an ML model of the study of a defect (r2SCAN, against HSE06's band edges, with one trapped carrier's self-interaction removed) predicts that interstitial H in MgMoO4 (space group P2/c) (remark: further charges may be stable) has a defect formation enthalpy at mid-gap EF under the growth conditions most favourable to the defect of -0.6 eV.